Output of a DFT surrogate for possibly hypothetical materials.

YLaCu10 intermetallic in Pmmm; ML-r²SCAN; largest principal plasma frequency: 6.14 eV
Fe6Co5Ir intermetallic in Immm; ML-r²SCAN; largest principal plasma frequency: 5.81 eV
YZr3Pt4 in Pm; ML-r²SCAN; largest principal plasma frequency: 3.46 eV
CaPdGa intermetallic in P6_3/mmc; ML-r²SCAN; largest principal plasma frequency: 6.56 eV
La4Y3Sb3Ru6Au in P-4m2; ML-r²SCAN; largest principal plasma frequency: 2.87 eV
Zn2RhIn8 in P4/mmm; ML-r²SCAN; largest principal plasma frequency: 6.79 eV
nickel manganese gallium carbide (NiMnGaC) in P6_3mc; ML-r²SCAN; largest principal plasma frequency: 2.97 eV
Ca8Cu2Ga intermetallic in C2/m; ML-r²SCAN; largest principal plasma frequency: 2.50 eV